Estimated by a model fitted to DFT

At the estimated r2SCAN+rVV10 level, P-3m1 NiTe2(0001) on Pnma BaCu2S2(100) (remark: this method failed a lab check: work of separation) shows a W$_{sep}$ of 0.88 J/m2. At the estimated r2SCAN+rVV10 level, a cubic Co$_{2}$FeSi(110)/cubic Au(100) junction shows a W$_{sep}$ of 3.03 J/m2. At the estimated r2SCAN+rVV10 level, a tetragonal Fe$_{2}$B(101)/hexagonal NbN(10$\bar{1}$2) junction shows a W$_{sep}$ of 3.69 J/m2. At the estimated r2SCAN+rVV10 level, a W(110) [Im$\bar{3}$m]/cubic ZrB$_{12}$(100) junction shows a W$_{sep}$ of 5.08 J/m2. According to estimated r2SCAN+rVV10, P63/mmc Nb2GaC(0001) on Pcca BiGaO3(001) (remark: this method failed a lab check: work of separation) has a W$_{sep}$ of 2.48 J/m2. At the estimated r2SCAN+rVV10 level, a cubic FeCo(110)/triclinic Nb$_{2}$Se$_{9}$(001) junction (remark: this method failed a lab check: work of separation) shows a W$_{sep}$ of 1.98 J/m2. According to estimated r2SCAN+rVV10, Fm-3m PtIn2(110) on P42/nmc Zn3P2(100) (remark: this method failed a lab check: work of separation) has a W$_{sep}$ of 1.41 J/m2. According to estimated r2SCAN+rVV10, a hexagonal Ru(0001)/tetragonal LaOBr(001) junction (remark: this method failed a lab check: work of separation) has a W$_{sep}$ of 0.48 J/m2.